According to ML-r²SCAN+rVV10 with HSE06 band edges, the VN(100)/single-layer ZrS2 junction (remark: this method failed a lab check) has a φ_Bn of 0.31 eV.
According to ML-r²SCAN with HSE06 band edges, Mg replacing Li (MgLi) in Li6NBr3 (Ibca) (in the growth that favours it most) (remark: further charges may be stable) has an energy of defect formation with the Fermi level at the gap centre of 0.36 eV.
At the ML-r2SCAN level, the (001) surface of BYZn2 (Cmcm) shows a workfunction of 3.77 eV.
According to ML-r2SCAN, AlSi29C29N (P31m) has a hole effective mass of 0.93 m_e.
According to ML-DD-RSH-CAM with spin-orbit coupling, NbHTeSe (R3m) has an estimated E_gap of 1.42 eV.
At the ML-r2SCAN level, Sc4Se3SCl4 (P3m1) shows a formation energy from the elements of -2.21 eV atom⁻¹.
At the ML-r2SCAN level, amorphous indium gallium zinc tin oxide (Ga/(In+Ga+Zn+Sn) = 0.16, Zn/(In+Ga+Zn+Sn) = 0.1, Sn/(In+Ga+Zn+Sn) = 0.07) (remark: a learned potential made the glass) shows a low-frequency dielectric constant of 15.3.
At the ML-r2SCAN level, Mo alloyed with B (T = 850 K) shows a ΔG_seg at grain boundaries of -2.90 eV.
At the ML-r2SCAN level, CuAl2 deposited on Si(001), with segregated Al shows an interfacial energy of 0.97 J m⁻².
According to ML-r2SCAN, Nb3ScAs4 (R-3m) (remark: without LO-TO splitting) has a highest phonon wavenumber at q = 0 (without LO–TO splitting) of 300 cm-1.
At the ML-r²SCAN+rVV10 with HSE06 band edges level, Co replacing Cu (CoCu) in Cu2GaAlTe4 (I-4) (remark: further charges may be stable) shows a (+1/0) donor level above the valence band of 0.51 eV.
At the ML-r2SCAN level, the (11-2) face of Pt4AuMn (C2/m) shows a surface energy σ of 1.50 J m⁻².